Machine-learning estimates, not calculations

formula; method; remark; work of separation W_sep [J/m^2]
BaS (100)/MgO2H2 (0001); ML-predicted r²SCAN+rVV10; -; 0.5
YH2 (111)/GaGeTe (0001); ML-predicted r²SCAN+rVV10; this method failed a lab check: work of separation; 0.45
I4/mcm Mo5Si3(101) on P4/mmm FePd(101); ML-predicted r²SCAN+rVV10; -; 3.93
CuAl2 (110)/CuAu3 (100); ML-predicted r²SCAN+rVV10; -; 2.98
Sr3SnO (110)/LaGa2 (10-11); ML-predicted r²SCAN+rVV10; -; 0.86
VB2 (10-12)/Ir3Ge7 (100); ML-predicted r²SCAN+rVV10; -; 3.24
RhSi (100)/YNiBi (110); ML-predicted r²SCAN+rVV10; this method failed a lab check: work of separation; 2.14
FeP2 (101)/Na2S5 (110); ML-predicted r²SCAN+rVV10; -; 0.67
TaC (100)/NbAs (001); ML-predicted r²SCAN+rVV10; -; 3.2
ZrNi3 (10-10)/Ti3B4 (001); ML-predicted r²SCAN+rVV10; -; 4.15
Nb3Te4 (10-10)/NaCl (100); ML-predicted r²SCAN+rVV10; this method failed a lab check: work of separation; 0.42
V2AlC (0001)/BiTaO4 (010); ML-predicted r²SCAN+rVV10; this method failed a lab check: work of separation; 2.05